Estimates from a network trained on simulations for possibly hypothetical materials (not simulated directly):

Calculations on ordered ScTe0.5Se0.5 (P-1, No. 2) with ML-r2SCAN+rVV10 yield a magnetic moment of 0.00 μB per atom.
Calculations on CuTa2Ge (Amm2, No. 38) with ML-r²SCAN yield a magnetic moment of 0.00 μB per atom.